Formula & Symmetry & Method & Plasma frequency ω$_{p}$ [eV] \\
\hline
Hf3Ni2Mg & P4/mmm & ML-DFT-r2SCAN & 3.6 \\
Y$_{6}$HgSe$_{4}$ & Cmcm & ML-DFT-r2SCAN & 2.4 \\
FeRh$_{9}$Mn$_{2}$ & P4/mmm & ML-DFT-r2SCAN & 4.3 \\
Ca$_{2}$Fe$_{3}$Rh$_{2}$Al$_{4}$ & Fmmm & ML-DFT-r2SCAN & 2.6 \\